{"formula": "amorphous Nb55Si26Ti19 oxide", "xc": "ML-r2SCAN+rVV10", "remark": "a learned potential made the glass", "energy of formation ΔEf [eV atom⁻¹]": -2.94}
{"formula": "melt-quenched amorphous aluminum hafnium oxynitride (Al₀.₈₃Hf₀.₁₇O₀.₄₃₂N₀.₇₆₈)", "xc": "ML-r2SCAN+rVV10", "remark": "a learned potential made the glass", "energy of formation ΔEf [eV atom⁻¹]": -2.05}